Estimated by a model fitted to DFT

formula  theory  remark  work per unit area to separate the interface into two free surfaces [J/m^2]
PbSe(100) (Fm-3m) on top of ErNiSb(110) (F-43m)  surrogate r2SCAN+rVV10  -  1.27
SiTe₂(0001) (P-3m1) on top of CuAlS₂(101) (I-42d)  surrogate r2SCAN+rVV10  this method failed a lab check: work of separation  0.21
Fe₂B(001) (I4/mcm) on top of V(111) (Im-3m)  surrogate r2SCAN+rVV10  -  5.42
FePt(001) (P4/mmm) on top of PtSn(10-10) (P6₃/mmc)  surrogate r2SCAN+rVV10  -  2.76
ZrTe(11-20) (P-6m2) on top of ScNi₂(110) (Fd-3m)  surrogate r2SCAN+rVV10  -  2.69
Im-3m Mo(111) on R-3m RbYS2(10-14)  surrogate r2SCAN+rVV10  this method failed a lab check: work of separation  1.39
ScPdSb(110) (F-43m) on top of CdZnTe₂(112) (P-4m2) [zincblende (110)]  surrogate r2SCAN+rVV10  -  1.53
ScSb(100) (Fm-3m) on top of TaNi₃(001) (Pmmn)  surrogate r2SCAN+rVV10  -  2.51
I4/mmm OsAl2(110) on P-3m1 CaMg2Sb2(0001)  surrogate r2SCAN+rVV10  -  1.71
Fm-3m YP(100) on Fm-3m TbAs(100)  surrogate r2SCAN+rVV10  -  1.64
Sb₂Se₃(100) (Pnma) on top of BiOBr(001) (P4/nmm)  surrogate r2SCAN+rVV10  -  0.21
TiO(20-1) (C2/m) on top of YP(100) (Fm-3m)  surrogate r2SCAN+rVV10  -  1.36